Values estimated by a neural network for possibly hypothetical materials:

crystal  symmetry  system  functional  remark  result
Hf3ZrN (100)  #31  -  ML-r2SCAN+rVV10  -  work function 3.9 eV
CoC2N2S2 in bilayer form  -  -  ML-r2SCAN+rVV10  this method failed a lab check  work of separation 0.22 J/m²
Li4CrNbO6  #5  -  ML-r2SCAN+U  -  energy of formation -2.6 eV/atom
a-Al2O3 with a Zn3Hf metal gate  -  -  ML-r2SCAN  a learned potential made the glass  unrelaxed work of separation 1.2 J/m²
Cmcm NiB (010) on top of P4_2/mnm SnO2 (100)  -  -  ML-r2SCAN+rVV10  this method failed a lab check  work of separation 1.1 J/m²
Zn (10-10)/ML BiOI contact  -  -  ML-r2SCAN+rVV10  -  unrelaxed work of separation 0.3 J/m²
Si3Ir2Se3  #31  -  ML-r2SCAN  -  bulk modulus 135 GPa
solid solution of magnesium in nickel at a temperature of 850 K  -  -  ML-r2SCAN  -  free energy of segregation to grain boundaries -0.5 eV
monolayer HfSe2 on Zr(10-10)  -  -  ML-r2SCAN+rVV10 with HSE06 band edges  this method failed a lab check  electron barrier 0.3 eV
Sc4IrIn  #216  neutral Ir-site vacancy (VIr), Ir-rich growth conditions  ML-r2SCAN  -  defect formation energy 3.4 eV
Cr (110)–Ti2N (101) (anti-rutile structure) interface  -  -  ML-r2SCAN+rVV10  this method failed a lab check  work of separation 3.2 J/m²
amorphous Hf0.9Si0.1Te2 on GaN  -  -  ML-r2SCAN with hybrid band edges  a learned potential made the glass; this method failed a lab check  electron barrier 1.0 eV